Estimated by a model fitted to DFT

P63/mmc PdTe(10-10) on Pm-3m LaPd3(100)
functional: surrogate r2SCAN+rVV10
work of separation: 1.98 J m-2

Al3Sc(111)–C54-type TiSi2(010) interface
functional: surrogate r2SCAN+rVV10
remark: this method has passed no lab check, and failed one on pairs that react
work of separation: 2.68 J m-2

Pm-3m HfRu(111) on Pnma Pt3Ge2(101)
functional: surrogate r2SCAN+rVV10
work of separation: 3.95 J m-2

Pt(001)–Ta2C(01−11) interface
functional: surrogate r2SCAN+rVV10
remark: this method has passed no lab check, and failed one on pairs that react
work of separation: 5.06 J m-2

Cu(111)/YB12(110)
functional: surrogate r2SCAN+rVV10
work of separation: 3.25 J m-2

I41/amd Sn(100) on Pnma HfSi(110)
functional: surrogate r2SCAN+rVV10
work of separation: 1.66 J m-2

Ti2AlC(0001)/CuAlS2(101)
functional: surrogate r2SCAN+rVV10
remark: this method failed a lab check: work of separation
work of separation: 2.69 J m-2

trigonal GeO2(10-10)/CdP2(110)
functional: surrogate r2SCAN+rVV10
work of separation: 1.46 J m-2

YOF(0001)/Bi2Te3(0001)
functional: surrogate r2SCAN+rVV10
work of separation: 0.24 J m-2

Rh(001)–Ti-terminated Ti3AlC2(0001) interface
functional: surrogate r2SCAN+rVV10
remark: this method has passed no lab check, and failed one on pairs that react
work of separation: 6.29 J m-2

Pm-3m YPt3(100) on P-3m1 SrZn2P2(10-11)
functional: surrogate r2SCAN+rVV10
remark: this method failed a lab check: work of separation
work of separation: 1.99 J m-2

AuZn(110)/AgGaTe2(101)
functional: surrogate r2SCAN+rVV10
remark: this method failed a lab check: work of separation
work of separation: 1.05 J m-2

CuScO2(11-22)/AlP(110)
functional: surrogate r2SCAN+rVV10
work of separation: 1.66 J m-2

Mo3Ga(100)/TiRe(100)
functional: surrogate r2SCAN+rVV10
work of separation: 6.07 J m-2

CoGe2(110)/SrN6(001)
functional: surrogate r2SCAN+rVV10
remark: this method failed a lab check: work of separation
work of separation: 0.72 J m-2

LaNi2(110)/LaPd3(110)
functional: surrogate r2SCAN+rVV10
work of separation: 3.06 J m-2